Surrogate-model predictions

surrogate HSE06 gives the Be-Ru pair (Be_{C}–Ru_{C}) in 4H-silicon carbide (remark: shallow levels aren't counted) a transition level above valence band (-1/-2) of 2.96 eV.
ML-predicted HSE06 gives B on Hf's site next to Ta on Hf's site in monoclinic HfO2 [P21/c] (remark: shallow levels aren't counted) a transition level above valence band (+1/0) of 0.76 eV.